Estimates for ideal, clean interfaces

{"formula": "F-43m BP(110) on F-43m CdSe(110)", "xc": "ML-predicted r2SCAN+rVV10", "work of separation W_sep [J/m^2]": 0.7}
{"formula": "cubic zinc telluride (100) grown on tetragonal Ba₃TiS₅(001)", "xc": "ML-predicted r2SCAN+rVV10", "work of separation W_sep [J/m^2]": 1.1}
{"formula": "orthorhombic ZrPtGe(001) grown on tetragonal zinc fluoride (110)", "xc": "ML-predicted r2SCAN+rVV10", "remark": "this method failed a lab check: work of separation", "work of separation W_sep [J/m^2]": 1.4}
{"formula": "NaCl-type indium monotelluride (100) grown on cubic iron(II,III) oxide (111)", "xc": "ML-predicted r2SCAN+rVV10", "work of separation W_sep [J/m^2]": 1.5}